Estimates from a network trained on simulations for known or invented materials.

Formula  Symmetry  Case  Functional  Ionization potential [eV]
GeI2  P63/mmc  (0001) surface, from the bulk band edges  ML-r2SCAN+rVV10  5.66
TlBO3  Pnma  (210) surface, from the bulk band edges  ML-HSE06  7.88
Y3HgAlS7  P63  (12-30) surface, from the bulk band edges  ML-r2SCAN  6.22
Sr3AlInP4  Pnma  (011) surface, from the bulk band edges  ML-HSE06  3.59
KMg2Be6HSO8  P-1  (111) surface, from the bulk band edges  ML-HSE06  5.39
AgAl5S8(101) slab  P-42m, No. 111  from the bulk band edges  ML-r2SCAN+rVV10  6.08
Ba2Al3In6F19(10-1) slab  C2/c, No. 15  from the bulk band edges  ML-HSE06  5.57
K3MgHP2O8(001) slab  P-1, No. 2  from the bulk band edges  ML-r2SCAN  5.35
MgAlCrS4(110) slab  Imma, No. 74  from the bulk band edges  ML-HSE06  6.69
Te6S3O20(010) slab  Pmn21, No. 31  from the bulk band edges  ML-r2SCAN  8.26
LaMg2ScO5(001) slab  P21/c, No. 14  from the bulk band edges  ML-r2SCAN  5.65
C3H6ClNO(001) slab  P21/c, No. 14  from the bulk band edges  ML-r2SCAN  6.71
CaP4Te2  Pnma  (100) surface, from the bulk band edges  ML-HSE06  5.25
barium tetragermanate(011) slab  Pmmn, No. 59  from the bulk band edges  ML-r2SCAN  7.55
Mn3Ti2SnO12(100) slab  Cmm2, No. 35  from the bulk band edges  ML-HSE06  8.35
As2Te2S(13-1) slab  C2/m, No. 12  from the bulk band edges  ML-r2SCAN+rVV10  5.02